# Properties predicted by machine learning for known or invented materials (not simulated directly)

When Ag2SbInS4 (Pmn2_1) is calculated with ML-DFT-r2SCAN, the elastic constant C13 is 34 GPa.

When Rb4CoO4 (P42/nmc) is calculated with ML-r2SCAN+U shifted to the HSE06 gap, the direct absorption onset at α = 10 μm⁻¹ is 3.47 eV.